Neural-network predictions for real and hypothetical materials.

When Cu4MgP8 in #88 is calculated with ML-r2SCAN meta-GGA, the bandgap (r2SCAN, SOC not included) is 1.31 eV.
When Zr9Zn7Tc3BRh3 in Fm-3 is calculated with ML-r2SCAN meta-GGA, the mass per unit volume is 8.17 g/cm³.
We ran ML-r2SCAN meta-GGA on BaO2C2 in #140 and found that its bandgap pressure coefficient α_P is -7 meV/GPa.
We ran ML-r2SCAN meta-GGA on FeMn6In in #123 and found that its transport spin polarization is 26 %.
When SrPd4Au in #216 is calculated with ML-r2SCAN meta-GGA, the R at λ = 450 nm is 51.3 %.
We ran ML-r2SCAN meta-GGA on ScRh3Zn2 in #194 and found that its reflectivity at the bottom of the spectral dip is 51.2 %.
When Sr2CaCu4O7 in #186 is calculated with ML-r²SCAN and r²SCAN+rVV10, the n is 2.28.
When Cs2KCl3 in I-42d is calculated with ML-r²SCAN+rVV10, the vibrational free energy F_vib at T = 50 K is 15.4 meV/atom.